These calculated values have been blurred a little, so none is exact.

For sample 2 of silicon contacted by amorphous Ti0.62Si0.38 with the Si atom at site 2 of plane 1 (adjacent to 3 Ti and 4 Si) replaced by Sb, approximate r2SCAN (VASP, relaxed) gives the change in n-type Schottky barrier height as about -0.06 eV.
For the change in n-type Schottky barrier height for As in a void of the film (site 2, with 4 Zr and 3 Si as neighbours) at a contact of amorphous Zr0.50Si0.50 on Si, sample 2, the approximate HSE06 + SOC value is about 0.17 eV.
For the antimony impurity in a cavity of the amorphous Ti0.50Si0.50 overlayer at its contact with the silicon substrate (site 1, neighbouring 2 Ti and 8 Si, sample 4), the change in n-type Schottky barrier height expected from approximate r2SCAN (VASP, relaxed, spin orbit: False) is 0.10 eV.
In the case of wide sample 3 of the Si/amorphous Ti0.50Si0.50 junction with Si replaced by Se at site 2 of the film (coordination shell of 4 Ti and 2 Si), the change in n-type Schottky barrier height from approximate HSE06 + SOC is -0.01 eV.
The change in n-type Schottky barrier height obtained with approximate r2SCAN (VASP, relaxed) for P for Si in plane 2 (site 1, with 1 Ge and 3 Si as neighbours) at a contact of amorphous Ti0.50(Si,Ge)0.50 on Si0.5Ge0.5, sample 1 is -0.27 eV.
When the In-doped a-Ti0.62(Si,Ge)0.38/Si0.5Ge0.5 contact (sample 3, dopant on Ge site 3 in plane 1, next to 3 Ti, 1 Ge and 2 Si) is treated with approximate HSE06 + SOC, the change in n-type Schottky barrier height is about 0.0 eV.
According to approximate HSE06 + SOC, the change in n-type Schottky barrier height for substitutional Ga on Si site 1 (1 Ge and 3 Si neighbours) in plane 3 of the a-Ti0.50(Si,Ge)0.50/Si0.5Ge0.5 contact (wide sample 3) equals 0.1 eV.
The approximate r2SCAN (Ansatz, on VASP's structure) result for the change in n-type Schottky barrier height of the boron dopant replacing silicon at site 1 of atomic plane 3 (coordinated by 4 Si) at the interface between silicon and amorphous Ti0.50Si0.50, wide sample 1 is 0.09 eV.
[approximate r2SCAN (VASP, relaxed)] The change in n-type Schottky barrier height for the B-on-Si substitution with 7 Ti and 2 Si neighbours in the film of the a-Ti0.50Si0.50-on-Si contact (site 4, sample 1) is about -0.15 eV.
The predicted change in n-type Schottky barrier height for P for Si in plane 1 (site 3, with 2 Ni and 2 Si as neighbours) at a contact of amorphous Ni0.50Si0.50 on Si, sample 2, using approximate r2SCAN (VASP, unrelaxed, k points: 4), is about -0.14 eV.
At the approximate HSE06 + SOC level, the change in n-type Schottky barrier height for wide sample 3 of the Si/amorphous Ti0.50Si0.50 junction with Si replaced by Se at site 6 of the film (coordination shell of 7 Ti and 2 Si) is 0.00 eV.
If approximate HSE06 (Ansatz, unrelaxed, k points: 2) is used for sample 11 of silicon contacted by amorphous Ti0.50Si0.50 with the Si atom at site 3 of plane 1 (adjacent to 6 Ti and 2 Si) replaced by S, the resulting change in n-type Schottky barrier height is -0.04 eV.
For a system consisting of silicon contacted by amorphous Ti0.33Si0.67 (sample 4) with B in place of Si at site 1 of plane 3 (4 neighboring Si atoms), the approximate r2SCAN (VASP, relaxed) change in n-type Schottky barrier height is 0.7 eV.
For a system consisting of As for Si in the film (site 13, with 6 Ti and 2 Si as neighbours) at a contact of amorphous Ti0.50Si0.50 on Si, sample 6, the approximate r2SCAN (VASP, unrelaxed, k points: 2) change in n-type Schottky barrier height is about 0.10 eV.
With approximate r2SCAN (Ansatz, on VASP's structure, k points: 4), the change in n-type Schottky barrier height for Al for Si in plane 2 (site 2, with 2 Ge and 2 Si as neighbours) at a contact of amorphous Ti0.50(Si,Ge)0.50 on Si0.5Ge0.5, sample 3 is 0.2 eV.
The change in n-type Schottky barrier height that approximate HSE06 (Ansatz, unrelaxed) assigns to As_Ge at the a-Ti0.50(Si,Ge)0.50/Si0.5Ge0.5 contact (plane 4, site 3, 1 Ge + 3 Si neighbours, sample 2) is about -0.3 eV.
For sample 7 of silicon contacted by amorphous Ti0.50Si0.50 with the Si atom at site 4 of plane 2 (adjacent to 1 Ti and 4 Si) replaced by C, approximate r2SCAN (Ansatz, unrelaxed) gives the change in n-type Schottky barrier height as about 0.1 eV.
